A machine-learned model estimated all of the following values to approximate the stated functional; they are not calculations or measurements. Some random noise has been added.

Using surrogate HSE06 hybrid DFT, we find that the interstitial-to-cluster binding energy for the vacancy-dopant cluster B2V in diamond cubic silicon (Fd-3m) with the F_i defect attached (remark: all defects neutral) is 3.28 eV.
Question: For interstitial Pt at an interface site in the TaB2/Si(001) stack (remark: an idealized interface), what is the segregation energy (minimum dopant energy over interface sites minus its energy within the semiconductor) in surrogate r2SCAN meta-GGA? Answer: -2.34 eV.
This section concerns the Ti2N/Si(001) heterointerface hosting a single Al atom replacing Si (remark: an idealized interface), whose bulk-to-interface segregation energy in surrogate r2SCAN meta-GGA is -1.38 eV.
In the case of Nb(110) in contact with S-terminated Ti2SC(0001) (211 MAX type) across an interface containing 9.0 atoms of H per square nanometre (remark: not checked against measurements), the work of separation (relaxed, with the impurity staying on whichever surface gives the lower energy) from surrogate r2SCAN meta-GGA is about 1.7 J m-2.
Note on the Gd/Si(001) interface with an extra Ru atom between lattice sites (remark: an idealized interface): segregation energy (energy change on moving the dopant from inside the semiconductor to its most stable interface site) with surrogate r2SCAN meta-GGA is about -2.37 eV.
Entry for a Zn–Nb defect pair (Zn_Ge–Nb_i) in diamond-cubic Ge: surrogate HSE06 hybrid DFT binding energy (positive if they attract) (between neutral defects) = about 2.0 eV.
For B on the Si sublattice at the buried interface of YGe-covered Si(111) (remark: an idealized interface), we find the surrogate r2SCAN meta-GGA segregation energy (best interface site versus semiconductor bulk, negative values favour pile-up) to be -0.6 eV.
The predicted pair binding energy (> 0 is attractive) for neutral pair from neutral constituents for a Pt-on-Hf substitution neighboring a W-on-Hf substitution in zircon-type HfO4Si, using surrogate HSE06 hybrid DFT, is about 1.7 eV.
The surrogate r2SCAN meta-GGA result for the interface segregation energy (referenced to the dopant inside the semiconductor, negative if the best interface site attracts it) of the NbGe2/Si(110) heterointerface hosting the Ni_i defect (remark: an idealized interface) is -1.3 eV.
For the defect-pair binding energy (all species neutral, positive for attraction) for Mg substituting for Te in the first coordination shell of the Sc_Te substitutional defect in monolayer MoTe2, the surrogate HSE06 hybrid DFT value is 1.0 eV.
The short answer is that the surrogate r2SCAN meta-GGA relaxed separation energy per unit area for the Sc(0001)-on-Si2N2O(110) (sinoite type) interface carrying 1.4e15 C atoms per square centimetre (remark: not checked against measurements) is about 0.75 J m-2.
In the surrogate r2SCAN meta-GGA description of the C interstitial at the plane of contact between Cr and SiGe(001) (remark: an idealized interface), the segregation energy (final minus initial energy as the dopant leaves the semiconductor interior for the best interface site) is -3.0 eV.
The surrogate r2SCAN+rVV10 number for the relaxed film-substrate work of separation of the Sc(0001)-on-TaN-terminated Ta2N(11-21) (ε-Fe2N type) interface carrying an amount of H equivalent to 3/4 ML (remark: this method has passed no lab check, and failed one on pairs that react) is 3.3 J m-2.
This section concerns a single Zn atom replacing Ge at the junction of Pt3Si and Ge(111) (remark: an idealized interface), whose segregation energy in surrogate r2SCAN meta-GGA is -0.5 eV.
For the segregation energy (energy change on moving the dopant from inside the semiconductor to its most stable interface site) for Bi at a site normally held by Si at the a-La2O3/Si(001) interface (remark: an idealized interface; a learned potential made the glass), the surrogate r2SCAN meta-GGA value is 0.0 eV.
We consider W(110) on Pd2Si(0001) (Fe2P type) with H at 12.5 atoms per nm² where the two meet (remark: not checked against measurements), for which the surrogate r2SCAN meta-GGA work of separation is about 1.6 J m-2.
Within surrogate r2SCAN meta-GGA, the segregation energy (best interface site versus semiconductor bulk, negative values favour pile-up) for the a-SiO2/SiGe3(001) interface with substitutional Sb (remark: an idealized interface; a learned potential made the glass) comes to -0.6 eV.
If surrogate HSE06 hybrid DFT is used for an interstitial Al atom adjacent to a Fe-for-B substitution in zinc-blende BN, the resulting association energy (neutral defects, energy cost of separating the pair) is 4.4 eV.
